Rough figures, taken from calculations and perturbed at random

Calculations on diffusing Cr interstitials [+1] in zinc-blende ZnSe (unpaired electrons: 5) with approximate HSE06 yield a migration enthalpy (in all three dimensions) of 0.23 eV.
Calculations on the 0 state of interstitial Ni atoms in diamond with approximate r2SCAN yield a long-range migration barrier (in all three dimensions) of 0.01 eV.